Estimates, from a fitted model

# ML-estimated characteristic Debye temperature [K]; ML-estimated enthalpy of formation [eV/at.]; ML-estimated bulk modulus [gigapascals]; ML-estimated volume per atom V₀ [Å³ per atom]; ML-estimated thermal conductivity [W m⁻¹ K⁻¹]
Sr2CuTe0.93W0.07O6: 391 -2.2 128 12.47 2.71
In2B2TeO9: 444 -2.0 130 11.10 3.93
Nb0.56Zr0.44 [Im-3m]: 204 -0.04 124 20.3 13.5
SrRu2Al9: 404 -0.43 89 17.99 11.0
Nd1.92Fe0.08O3: 376 -3.6 136 15.82 2.84
Eu2Ge3Fe4: 296 -0.42 74 17.56 4.01
Ca3Au4Ge4: 224 -0.55 77 20.4 15.6
W0.4Mo0.6B2 [P6_3/mmc]: 682 -0.39 307 8.74 48.3